These calculated values have been blurred a little, so none is exact.

The approximate r2SCAN value of the lowest energy found at a separation of 3.88 Å relative to the nearest-neighbor pair (charge state -3) for a scandium–carbon defect pair (Sc(Zr)–C(O)) in m-ZrO2 is -0.3 eV.
The approximate HSE06 data give the E_b (neutral pair from neutral constituents, positive means attraction) for a strontium–scandium defect pair (Sr(Hf)–Sc(Hf)) in monoclinic HfO2 (P21/c) (remark: the host may rearrange around Sc_Hf–Sr_Hf(0); the host may rearrange around Sr_Hf(0)) as 0.81 eV.
Property: dopant energy on the Ge sublattice deep inside Si0.75Ge0.25, relative to the primary interface site; system: the Si-on-Si0.75Ge0.25(001) heterojunction with Sb incorporated on an interfacial Ge or Si lattice site (1.66×10¹⁴ per cm²) (remark: the alloy is an ordered stand-in); approximate HSE06 value: 0.04 eV.
Note on silver indium oxide (11-20) [R-3m]/tungsten disulfide (0001) [P63/mmc]: E_c(film) - E_c(substrate) with approximate r2SCAN+rVV10 with HSE06 band edges is about -0.5 eV.
